Compound; Symmetry; Method; Result
Ge2SiS6; Ibam, #72; ML-HSE06; electronic permittivity 4.91
AlB15Se16; Cm, #8; ML-r2SCAN; electronic permittivity by r2SCAN 6.66
half-Heusler GaPtTa; -; ML-r2SCAN; electronic permittivity 18.9
gallium rhodium oxide GaRhO3; Pnma, #62; ML-HSE06, on the structure from r2SCAN+U; electronic permittivity 5.83
BaAgCuSe2; Cmme; ML-r2SCAN; electronic permittivity by r2SCAN 7.37
ordered K2Te0.5S2.5; P-1, #2; ML-HSE06; electronic permittivity 3.98
ZnGeF6; R-3; ML-r2SCAN+U and HSE06; electronic permittivity 2.16
SrBa2H4F2; I4/mmm, #139; ML-r2SCAN; electronic permittivity by r2SCAN 3.31
copper indium molybdenum oxide CuInMo2O8; P-1, #2; ML-r2SCAN; electronic permittivity by r2SCAN 6.40
Sr2YCu2AlO7; P3; ML-HSE06; electronic permittivity 3.88
lanthanum molybdenum nitride La3MoN5; I4/mcm, #140; ML-HSE06; electronic permittivity 7.86
KBa2NpO5; Immm; ML-HSE06, on the structure from r2SCAN; electronic permittivity in HSE06 3.52
magnesium gallium tin phosphide MgGa2SnP4; I-4, #82; ML-r2SCAN and r2SCAN+rVV10; electronic permittivity 9.1
cadmium beryllium selenide CdBeSe2; I-42d, #122; ML-r2SCAN; electronic permittivity 6.17
Zr3SnO8; P1; ML-r2SCAN; electronic permittivity by r2SCAN 4.74
thallium strontium oxide Tl2SrO2; P-3m1, #164; ML-r2SCAN0; electronic permittivity 5.57
Bi3NbTa5As7O37; I-4m2, #119; ML-r2SCAN; electronic permittivity by r2SCAN 4.34
Bi2ReO5; I4/m; ML-r2SCAN; electronic permittivity 7.70
Lu4GeO8; C2/m, #12; ML-r2SCAN; electronic permittivity 3.81
Zn2(O2)F4; Cm; ML-r2SCAN; electronic permittivity by r2SCAN 2.20
K2CrCO7P; P21, #4; ML-r2SCAN+U and HSE06; electronic permittivity 2.48
ordered CaTe0.75S0.25; Pmm2, #25; ML-HSE06; electronic permittivity 5.28
BiGaIr2S6; P21/m; ML-r2SCAN; electronic permittivity 11.1
CaBe2B6O12; R-3m, #166; ML-r2SCAN; electronic permittivity 2.55
Al7Si4As7; P3m1, #156; ML-HSE06; electronic permittivity 8.9
P3RhS4; R-3m; ML-HSE06; electronic permittivity 7.99
rubidium iridium hydride Rb3Ir2H9; P63/mmc, #194; ML-r2SCAN; electronic permittivity 3.09
Be3Ti2O7; Cmc21; ML-r2SCAN; electronic permittivity 4.96
TiGeO4; I41/a, #88; ML-HSE06, on the structure from r2SCANh; electronic permittivity in HSE06 4.94
tantalum gallium oxide TaGaO4; P42/mcm, #132; ML-r2SCAN; electronic permittivity by r2SCAN 4.73
Bi6As4S39; Immm, #71; ML-r2SCAN; electronic permittivity 6.28
calcium bismuth hafnium oxide CaBi2HfO6; R3, #146; ML-r2SCAN; electronic permittivity 5.02